Surrogate-model predictions

formula, case, theory, result
Si-I, Cu_i-F_i complex, ML-HSE06, "complex binding energy, Cu_i(+1) + F_i(-1) → Cu_i–F_i(0) 0.86 eV"
m-HfO2, first-neighbour pair formed by the Hf monovacancy and Ba substituting for Hf, surrogate HSE06, binding energy (positive if they attract) (Ba_Hf(-2) + v_Hf(0) → Ba_Hf–v_Hf(-2)) 2.23 eV